Surrogate-model predictions for possibly hypothetical materials

Formula & Functional & Remark & Electron barrier [eV] \\
\hline
LuSi on GaN(0001) & ML-r2SCAN with HSE06 band edges & this method failed a lab check & 0.62 \\
TaCr2 on AlGaN2(10-10) & ML-r2SCAN with HSE06 band edges & this method failed a lab check & 1.57 \\
TiPdGe/ZnSe(001) Schottky contact & ML-r2SCAN with HSE06 band edges & this method failed a lab check & 1.02 \\
LaPd3/AlGaN2(0001) Schottky contact & ML-r2SCAN with HSE06 band edges & this method failed a lab check & 1.54 \\